Surrogate-model predictions

We ran estimated r²SCAN+rVV10 on Nb4N5(100) [I4/m] on LiPb(10-11) [R-3m] and found that its work of separation is 1.83 J/m². When Li(110) [Im-3m] on PrCd(100) [Pm-3m] is calculated with estimated r²SCAN+rVV10, the work of separation is 1.37 J/m². We ran estimated r²SCAN+rVV10 on TaB2(0001) [P6/mmm] on Re(10-10) [P63/mmc] and found that its work of separation is 6.2 J/m². When Sc(0001) on Si-ended Mo5Si3(110) (W5Si3 structure) is calculated with estimated r²SCAN+rVV10 (remark: this method has passed no lab check, and failed one on pairs that react), the work of separation is 3.59 J/m². We ran estimated r²SCAN+rVV10 on Nb2GaC(0001) [P63/mmc] on SnO2(100) [P42/mnm] (remark: this method failed a lab check: work of separation) and found that its work of separation is 4.35 J/m². When TaSb2(10-1) [C2/m] on Pt3Si(11-1) [C2/m] is calculated with estimated r²SCAN+rVV10, the work of separation is 2 J/m². We ran estimated r²SCAN+rVV10 on Fd-3m Bi2Ir2O7(111) on Fm-3m Ir(111) and found that its work of separation is 2.77 J/m². When P63/mmc Nb2GaC(0001) on I-42d CaGeN2(001) is calculated with estimated r²SCAN+rVV10 (remark: this method failed a lab check: work of separation), the work of separation is 3.34 J/m². We ran estimated r²SCAN+rVV10 on Imm2 Cu2GeTe3(121) on Fd-3m LiGa(110) and found that its work of separation is 1.29 J/m². When Pm-3m FeCo(110) on I4mm Pb2ZrTiO6(110) [perovskite (100)] is calculated with estimated r²SCAN+rVV10 (remark: this method failed a lab check: work of separation), the work of separation is 1.59 J/m².